# Predictions of a model fitted to DFT for possibly hypothetical materials

ML-PBEsol with spin–orbit coupling gives LaCo5Sb2 (space group R-3m) a ρ(300 K) of 75 uOhm cm. ML-PBEsol with spin–orbit coupling predicts that Y8Co14SbAs7 (space group Cmm2) has a ρ(300 K) of 137 uOhm cm. ML-DFT (r2SCAN) predicts that La4Fe10C9O5 (space group Pmm2) has a ρ(300 K) of 91 uOhm cm. ML-DFT (r2SCAN) gives LuMg2Rh3 (space group P4/mmm) a ρ(300 K) of 5 uOhm cm. ML-DFT (r2SCAN) predicts that LaNiPd11 (space group C2/m) has a ρ(300 K) of 33 uOhm cm. ML-DFT (r2SCAN) predicts that Hf2CuNi (space group I4/mmm) has a ρ(300 K) of 38 uOhm cm. ML-DFT (r2SCAN) predicts that Hf4N3 (space group R-3m) has a ρ(300 K) of 39 uOhm cm. ML-DFT (r2SCAN) predicts that Lu2Hf3 (space group Cmcm) has a ρ(300 K) of 92 uOhm cm. ML-DFT (PBEsol) predicts that Li2Mg3Ni (space group P-3m1) has a ρ(300 K) of 10 uOhm cm. ML-DFT (r2SCAN) gives Cu2Au8Al (space group C2/m) a ρ(300 K) of 7 uOhm cm. ML-PBEsol with spin–orbit coupling gives TaNi2 (space group Cmcm) a ρ(300 K) of 25 uOhm cm. ML-DFT (r2SCAN) gives NdZn2In (space group Fm-3m) a ρ(300 K) of 23 uOhm cm. ML-DFT (r2SCAN) predicts that Li4Be3C5 (space group P-6m2) has a ρ(300 K) of 15 uOhm cm. ML-DFT (r2SCAN) predicts that MgZnSn2 (space group Pnma) has a ρ(300 K) of 32 uOhm cm. ML-DFT (PBEsol) gives Ta4Nb5 (space group Amm2) a ρ(300 K) of 18 uOhm cm. ML-DFT (r2SCAN) gives Pr2Sc3S6 (space group P6/mmm) a ρ(300 K) of 56 uOhm cm. ML-DFT (r2SCAN) predicts that Zr5O4 (space group I4/m) has a ρ(300 K) of 81 uOhm cm. ML-DFT (r2SCAN) predicts that Zr5ZnGe3 (space group P63/mcm) has a ρ(300 K) of 64 uOhm cm. ML-DFT (r2SCAN) gives La7BiTe3S3 (space group Fmmm) a ρ(300 K) of 59 uOhm cm. ML-DFT (r2SCAN) gives Hf3Zr3Ni2NO (space group Cmcm) a ρ(300 K) of 80 uOhm cm. ML-DFT (PBEsol) gives Ti2TaC2N (space group P-3m1) a ρ(300 K) of 17 uOhm cm. ML-DFT (r2SCAN) predicts that HoAlRu4 (space group P6/mmm) has a ρ(300 K) of 63 uOhm cm. ML-DFT (r2SCAN) predicts that W3TcSi8 (space group Cmcm) has a ρ(300 K) of 29 uOhm cm. ML-PBEsol with spin–orbit coupling predicts that Ti4In3 (space group P6/mmm) has a ρ(300 K) of 35 uOhm cm. ML-DFT (r2SCAN) gives Hf5Al3ZnCu3Pd18 (space group P3121) a ρ(300 K) of 28 uOhm cm. ML-DFT (r2SCAN) gives Mg9ScPt (space group P63/mmc) a ρ(300 K) of 21 uOhm cm. ML-DFT (r2SCAN) predicts that Y2Rh2In (space group P4/mbm) has a ρ(300 K) of 54 uOhm cm. ML-PBEsol with spin–orbit coupling predicts that LaPtIn (space group P-62m) has a ρ(300 K) of 69 uOhm cm. ML-PBEsol with spin–orbit coupling gives Nb2Bi (space group P4/nmm) a ρ(300 K) of 61 uOhm cm. ML-DFT (r2SCAN) gives Sr2SnGe2 (space group P4/mbm) a ρ(300 K) of 52 uOhm cm. ML-DFT (PBEsol) gives YNiBi (space group P42/mmc) a ρ(300 K) of 38 uOhm cm. ML-PBEsol with spin–orbit coupling gives Ba2Si2Sn7Ir2 (space group P63/mcm) a ρ(300 K) of 64 uOhm cm.